Estimated by a model fitted to DFT

According to ML-r2SCAN+rVV10, ErAs(100) (Fm-3m) grown on Bi<sub>2</sub>MoO<sub>6</sub>(110) (Pca2<sub>1</sub>) (remark: this method failed a lab check: work of separation) has a work of separation of 1.07 J m⁻².